{"formula": "(ZrO2)0.753(HfO2)0.172(Al2O3)0.075 glass", "xc": "ML-r2SCAN+rVV10", "remark": "a learned potential made the glass", "density ρ [g/cm3]": 5.94}
{"formula": "hexagonal Sc5Si3(10-10)/scheelite-type SrZnF4(112) stack", "xc": "ML-r2SCAN+rVV10", "remark": "this method failed a lab check", "ideal work of separation [J/m²]": 2.28}
{"formula": "cubic TiPtGe(100)/cubic KMgF3(100) stack", "xc": "ML-r2SCAN+rVV10", "remark": "this method failed a lab check", "ideal work of separation [J/m²]": 0.66}
{"formula": "Ba6OSe3S2", "sg": "No. 12", "xc": "ML-r2SCAN", "average lattice thermal conductivity κ_L at 300 K without isotope scattering (Boltzmann transport equation, r2SCAN) [W m⁻¹ K⁻¹]": 2.26}
{"formula": "wurtzite-derived BeCN2", "case": "beryllium diffusion via vacancies, ion charge: 2, path: the easiest", "xc": "ML-HSE06 on a learned potential's paths", "barrier height for migration [eV]": 2.00}
{"formula": "Pm-3m NbRh3(100) on F-43m GaSb(100)", "xc": "ML-r2SCAN+rVV10 with HSE06 band edges", "remark": "this method failed a lab check", "n-type Schottky barrier height [eV]": 0.64}
{"formula": "(1 1 2) Li4NBr surface", "sg": "No. 123", "xc": "ML-r2SCAN", "E_surf [J/m²]": 0.56}
{"formula": "LaLuMnO6", "sg": "P312", "xc": "ML-PBEsol+U", "electronic contribution to the dielectric constant": 7.57}